Machine-learning estimates, not calculations

Formula & Space group & Case & Theory & Result \\
\hline
zinc-blende CdTe & F-43m & Na on Cd's site next to O on Te's site & surrogate DFT-HSE06 & binding energy E$_b$ for neutral pair from neutral constituents (isolated defects minus complex) 0.67 eV \\
rhombohedral LaAlO$_3$ & R$\bar{3}$c & Ca–Si defect pair (Ca$_{Al}$–Si$_{Al}$) & ML-estimated DFT-HSE06 & binding energy E$_b$ for neutral pair from neutral constituents (isolated defects minus complex) 5.1 eV \\
wurtzite GaN & - & O–Ta defect pair (O$_{N}$–Ta$_{Ga}$) & estimated DFT-HSE06 & binding energy E$_b$ for O$_{N}$ (q = +1) + Ta$_{Ga}$ (q = +1) → (O$_{N}$-Ta$_{Ga}$) (q = +2) (isolated defects minus complex) -0.51 eV \\
hexagonal La$_2$O$_3$ & - & Mg–H defect pair (Mg$_{La}$–H$_{i}$) & ML-estimated DFT-HSE06 & binding energy E$_b$ for neutral pair from neutral constituents (isolated defects minus complex) 4.82 eV \\
fluorite CeO$_2$ & - & Si–F defect pair (Si$_{O}$–F$_{i}$) & ML-estimated DFT-HSE06 & binding energy E$_b$ for Si$_{O}$ (q = 0) + F$_{i}$ (q = -1) → (Si$_{O}$-F$_{i}$) (q = -1) (isolated defects minus complex) 0.94 eV \\
4H-SiC & - & Ca–F defect pair (Ca$_{C}$–F$_{i}$) & surrogate DFT-HSE06 & binding energy E$_b$ for Ca$_{C}$ (q = +1) + F$_{i}$ (q = -1) → (Ca$_{C}$-F$_{i}$) (q = 0) (isolated defects minus complex) 2.06 eV \\
wurtzite ZnO & P6$_3$mc & Ca–Zn defect pair (Ca$_{Zn}$–Zn$_{i}$) & ML-estimated DFT-HSE06 & binding energy E$_b$ for Fermi energy at the valence band edge (isolated defects minus complex) 0.46 eV \\
quartz (SiO$_2$) & P3$_2$21 & P–S defect pair (P$_{Si}$–S$_{O}$) & surrogate DFT-HSE06 & binding energy E$_b$ for P$_{Si}$ (q = -1) + S$_{O}$ (q = 0) → (P$_{Si}$-S$_{O}$) (q = -1) (isolated defects minus complex) 1.2 eV \\
HfO2 & Pca21 & Ca on Hf's site next to Ca on Hf's site & estimated DFT-HSE06 & binding energy E$_b$ for Fermi energy at the conduction band edge (isolated defects minus complex) -0.67 eV \\
α-Al$_2$O$_3$ & - & Al–Co defect pair (Al$_{O}$–Co$_{i}$) & ML-predicted DFT-HSE06 & binding energy E$_b$ for Al$_{O}$ (q = +5) + Co$_{i}$ (q = +2) → (Al$_{O}$-Co$_{i}$) (q = +7) (isolated defects minus complex) -2.27 eV \\
wurtzite AlN & - & B–Sr defect pair (B$_{Al}$–Sr$_{Al}$) & ML-estimated DFT-HSE06 & binding energy E$_b$ for B$_{Al}$ (q = +1) + Sr$_{Al}$ (q = +1) → (B$_{Al}$-Sr$_{Al}$) (q = +2) (isolated defects minus complex) 0.69 eV \\
Si-I & - & Ge–Pt defect pair (Ge$_{Si}$–Pt$_{Si}$) & estimated DFT-HSE06 & binding energy E$_b$ for Ge$_{Si}$ (q = 0) + Pt$_{Si}$ (q = 0) → (Ge$_{Si}$-Pt$_{Si}$) (q = 0) (isolated defects minus complex) 0.1 eV \\
bixbyite Y$_2$O$_3$ & - & vacancy–Be defect pair (Va$_{O}$–Be$_{i}$) & ML-predicted DFT-HSE06 & binding energy E$_b$ for Va$_{O}$ (q = 0) + Be$_{i}$ (q = 0) → (Va$_{O}$-Be$_{i}$) (q = 0) (isolated defects minus complex) 0.51 eV \\
β-Ga2O3 & C2/m & Ge on Ga's site next to interstitial C & ML-estimated DFT-HSE06 & binding energy E$_b$ for neutral pair from neutral constituents (isolated defects minus complex) 0.16 eV \\
2H-WS$_2$ & - & B–Ti defect pair (B$_{W}$–Ti$_{W}$) & ML-predicted DFT-HSE06 & binding energy E$_b$ for Fermi energy at the conduction band edge (isolated defects minus complex) -1.88 eV \\
diamond-cubic Ge & - & Sb–Cl defect pair (Sb$_{Ge}$–Cl$_{i}$) & ML-predicted DFT-HSE06 & binding energy E$_b$ for Fermi energy at the conduction band edge (isolated defects minus complex) 0.34 eV \\
zincblende InP & F$\bar{4}$3m & As–Cd defect pair (As$_{In}$–Cd$_{In}$) & ML-predicted DFT-HSE06 & binding energy E$_b$ for As$_{In}$ (q = +2) + Cd$_{In}$ (q = -1) → (As$_{In}$-Cd$_{In}$) (q = +1) (isolated defects minus complex) 0.65 eV \\
cubic In$_2$O$_3$ & - & Ag–H defect pair (Ag$_{In}$–H$_{i}$) & ML-predicted DFT-HSE06 & binding energy E$_b$ for Ag$_{In}$ (q = 0) + H$_{i}$ (q = +1) → (Ag$_{In}$-H$_{i}$) (q = +1) (isolated defects minus complex) 0.53 eV \\
zincblende GaAs & F$\bar{4}$3m & As–Na defect pair (As$_{Ga}$–Na$_{i}$) & ML-DFT-HSE06 & binding energy E$_b$ for As$_{Ga}$ (q = +2) + Na$_{i}$ (q = +1) → (As$_{Ga}$-Na$_{i}$) (q = +3) (isolated defects minus complex) -0.7 eV \\
zincblende Si$_{0.5}$Ge$_{0.5}$ & - & Zr–Li defect pair (Zr$_{Ge}$–Li$_{i}$), an ordered alloy & estimated DFT-HSE06 & binding energy E$_b$ for Fermi energy at the conduction band edge (isolated defects minus complex) 0.21 eV \\
rutile SnO2 & P42/mnm & Li on Sn's site next to Nb on Sn's site & ML-DFT-HSE06 & binding energy E$_b$ for Li$_{Sn}$ (q = +1) + Nb$_{Sn}$ (q = +1) → (Li$_{Sn}$-Nb$_{Sn}$) (q = +2) (isolated defects minus complex) 0.3 eV \\
α-quartz GeO$_2$ & P3$_1$21 & F–Ti defect pair (F$_{O}$–Ti$_{Ge}$) & estimated DFT-HSE06 & binding energy E$_b$ for F$_{O}$ (q = -1) + Ti$_{Ge}$ (q = 0) → (F$_{O}$-Ti$_{Ge}$) (q = -1) (isolated defects minus complex) 0.33 eV \\
zincblende BN & - & C–Co defect pair (C$_{N}$–Co$_{i}$) & ML-predicted DFT-HSE06 & binding energy E$_b$ for C$_{N}$ (q = -1) + Co$_{i}$ (q = +2) → (C$_{N}$-Co$_{i}$) (q = +1) (isolated defects minus complex) 2.62 eV \\
Cu$_2$O & Pn$\bar{3}$m & Mg–Be defect pair (Mg$_{Cu}$–Be$_{i}$) & ML-DFT-HSE06 & binding energy E$_b$ for Mg$_{Cu}$ (q = +1) + Be$_{i}$ (q = 0) → (Mg$_{Cu}$-Be$_{i}$) (q = +1) (isolated defects minus complex) 0.74 eV \\